Estimated by a model fitted to DFT

Fm-3m Cu (111) grown on C2/c Cu6Sn5 (001) | estimated r2SCAN+rVV10 | ideal work of separation (W_sep) 2.42 J/m^2
Pm-3m LaPd3(100) on P4/nmm NaMgAs(101) | estimated r2SCAN+rVV10 (remark: this method failed a lab check: work of separation) | ideal work of separation (W_sep) 1.62 J/m^2
C2/m TaAs2 (20-1) grown on I4/mmm BaO2 (001) | estimated r2SCAN+rVV10 (remark: this method failed a lab check: work of separation) | ideal work of separation (W_sep) 0.61 J/m^2
Pd(111) on MoB(110) (α-MoB structure) | estimated r2SCAN+rVV10 (remark: this method has passed no lab check, and failed one on pairs that react) | separation work 4 J/m^2
P6222 NbSi2 (10-10) grown on I-42d CuGaS2 (101) | estimated r2SCAN+rVV10 (remark: this method failed a lab check: work of separation) | ideal work of separation (W_sep) 1.76 J/m^2
I41/amd Sn (110) grown on P63mc ZnO (10-10) | estimated r2SCAN+rVV10 (remark: this method failed a lab check: work of separation) | ideal work of separation (W_sep) 1.01 J/m^2
P63/mmc PdTe (10-10) grown on Pna21 BiInO3 (100) | estimated r2SCAN+rVV10 (remark: this method failed a lab check: work of separation) | ideal work of separation (W_sep) 0.56 J/m^2
Fm-3m Na2O (111) grown on C2/m Lu2Si2O7 (110) | estimated r2SCAN+rVV10 | ideal work of separation (W_sep) 1.04 J/m^2
P21212 Pd7Se4(010) on Pmmn Cu3Al(100) | estimated r2SCAN+rVV10 | ideal work of separation (W_sep) 2.53 J/m^2
Pm-3m HfIr3(111) on R-3m PdCoO2(01-15) | estimated r2SCAN+rVV10 | ideal work of separation (W_sep) 3.06 J/m^2
Pmn21 AgCu2PS4 (110) grown on Pnnm FeAs2 (010) | estimated r2SCAN+rVV10 | ideal work of separation (W_sep) 0.63 J/m^2
Pca21 ZrO2 (100) grown on R-3 SbI3 (10-11) | estimated r2SCAN+rVV10 | ideal work of separation (W_sep) 0.54 J/m^2
P6/mmm LaGa2(0001) on P63/mmc AlTi4N3(0001) | estimated r2SCAN+rVV10 | ideal work of separation (W_sep) 3.57 J/m^2
P63/mmc Zr3Al3C5 (0001) grown on Pm-3m BaMoO3 (111) | estimated r2SCAN+rVV10 | ideal work of separation (W_sep) 2.76 J/m^2
Pnma YCuS2 (100) grown on Fddd SrN6 (001) | estimated r2SCAN+rVV10 | ideal work of separation (W_sep) 0.79 J/m^2
I4/mmm In (001) grown on Immm K2PtS2 (011) | estimated r2SCAN+rVV10 (remark: this method failed a lab check: work of separation) | ideal work of separation (W_sep) 0.46 J/m^2
P63/mmc Pt2Si3 (0001) grown on R-3m MgCN2 (01-12) | estimated r2SCAN+rVV10 (remark: this method failed a lab check: work of separation) | ideal work of separation (W_sep) 0.79 J/m^2
Fm-3m Al (111) grown on Imm2 Cu2GeTe3 (010) | estimated r2SCAN+rVV10 | ideal work of separation (W_sep) 0.86 J/m^2
I4/mcm TiSb2(112) on P63mc ZnO(0001)A | estimated r2SCAN+rVV10 (remark: this method failed a lab check: work of separation) | ideal work of separation (W_sep) 1.95 J/m^2
P63/mmc Co(0001) on Pmmn Cu3Al(021) | estimated r2SCAN+rVV10 | ideal work of separation (W_sep) 3.83 J/m^2
I4/mmm Mn3Ga (001) grown on I-42m Cu2ZnGeS4 (110) | estimated r2SCAN+rVV10 (remark: this method failed a lab check: work of separation) | ideal work of separation (W_sep) 2.07 J/m^2
P63/mmc Ti3AlC2(0001) on P6/mmm NbAu2(10-10) | estimated r2SCAN+rVV10 | ideal work of separation (W_sep) 4.12 J/m^2
Cmcm Sr3Sn2O7 (100) grown on Pbca PdSe2 (001) | estimated r2SCAN+rVV10 | ideal work of separation (W_sep) 0.5 J/m^2
Pm-3m SrHg (111) grown on Pm-3n V3Ge (100) | estimated r2SCAN+rVV10 | ideal work of separation (W_sep) 2.04 J/m^2
I-42d CuGaSe2 (101) grown on P42/mnm GeO2 (110) | estimated r2SCAN+rVV10 | ideal work of separation (W_sep) 0.79 J/m^2
P4/mmm SrNb4O6 (001) grown on P4/nmm NaMgAs (001) | estimated r2SCAN+rVV10 (remark: this method failed a lab check: work of separation) | ideal work of separation (W_sep) 1.71 J/m^2
P-6m2 NbN(10-12) on P63/mmc Hf(10-11) | estimated r2SCAN+rVV10 | ideal work of separation (W_sep) 4.92 J/m^2
Pm-3m YbIn (110) grown on P4/mmm FePt (100) | estimated r2SCAN+rVV10 | ideal work of separation (W_sep) 3.26 J/m^2
I-42d CuBS2 (101) grown on Cmcm CaPtO3 (110) | estimated r2SCAN+rVV10 | ideal work of separation (W_sep) 1.65 J/m^2
Cmcm ZrSi2 (001) grown on Fd-3m YNi2 (100) | estimated r2SCAN+rVV10 | ideal work of separation (W_sep) 3.25 J/m^2
Im-3m Nb (110) grown on Cmce CoGe2 (111) | estimated r2SCAN+rVV10 | ideal work of separation (W_sep) 3.96 J/m^2
P-3m1 CaMg2N2(0001) on R-3m Ba3Nb2O8(0001) | estimated r2SCAN+rVV10 | ideal work of separation (W_sep) 0.59 J/m^2